compound & functional & remark & result \\
\hline
amorphous Si$_{0.56}$Y$_{0.44}$O$_{0.946}$N$_{0.556}$ & ML-HSE06 hybrid DFT & a learned potential made the glass & predicted E$_{g}$ (with band tails) 4.4 eV \\
amorphous Si$_{0.7}$Sr$_{0.3}$O$_{1.457}$N$_{0.162}$ & ML-HSE06 hybrid DFT & a learned potential made the glass & predicted E$_{g}$ (with band tails) 4.7 eV \\
amorphous Si$_{0.7}$Sr$_{0.16}$Ta$_{0.14}$O$_{1.098}$N$_{0.541}$ & ML-r2SCAN meta-GGA & a learned potential made the glass & predicted E$_{g}$ (with band tails) 2.7 eV \\
amorphous Te$_{0.74}$Ta$_{0.26}$O$_{1.855}$N$_{0.183}$ & ML-r2SCAN meta-GGA & a learned potential made the glass & predicted E$_{g}$ (with band tails) 2.4 eV \\
amorphous 53La$_{2}$O$_{3}$-25Ta$_{2}$O$_{5}$-22Al$_{2}$O$_{3}$ (mol%) & ML-r2SCAN meta-GGA & a learned potential made the glass & predicted E$_{g}$ (with band tails) 4.2 eV \\
amorphous Al$_{0.65}$Si$_{0.35}$O$_{0.908}$N$_{0.511}$ & ML-r2SCAN meta-GGA & a learned potential made the glass & predicted E$_{g}$ (with band tails) 3.3 eV \\
amorphous Si$_{21}$As$_{14}$Te$_{65}$ & ML-r²SCAN+D3 & a learned potential made the glass & predicted band gap excluding tail states 1.2 eV \\
amorphous Si$_{13}$Se$_{87}$ & ML-HSE06 hybrid DFT & a learned potential made the glass & predicted band gap excluding tail states 2.4 eV \\
amorphous Te60Al23Sc10Ti7 oxynitride with 25% N & ML-HSE06 hybrid DFT & a learned potential made the glass & predicted E$_{g}$ (with band tails) 2.9 eV \\
amorphous Ga$_{19}$Si$_{7}$As$_{7}$S$_{67}$ & ML-HSE06 hybrid DFT & a learned potential made the glass & predicted band gap excluding tail states 2.7 eV \\
amorphous Sr$_{0.67}$Ge$_{0.29}$Ti$_{0.04}$O$_{1.14}$N$_{0.127}$ & ML-r2SCAN meta-GGA & a learned potential made the glass & predicted E$_{g}$ (with band tails) 2.9 eV \\
amorphous Ge$_{17}$Si$_{11}$S$_{72}$ & ML-r²SCAN+D3 & a learned potential made the glass & predicted band gap excluding tail states 2.5 eV \\